Input parameters for hexagonal Mn<sub>0.97</sub>In<sub>0.03</sub> intermetallic (P6<sub>3</sub>/mmc): ML-estimated Young's modulus = 158 gigapascals
Input parameters for Zr<sub>0.98</sub>Y<sub>0.02</sub>O<sub>1.971</sub> (zirconium yttrium oxide): ML-estimated Young's modulus = 207 gigapascals
Input parameters for La<sub>0.82</sub>Ho<sub>2.18</sub>NbO<sub>7</sub> (lanthanum holmium niobium oxide): ML-estimated Young's modulus = 191 gigapascals
Input parameters for HfGa<sub>4</sub>C<sub>4</sub> (hafnium gallium carbide): ML-estimated Young's modulus = 215 gigapascals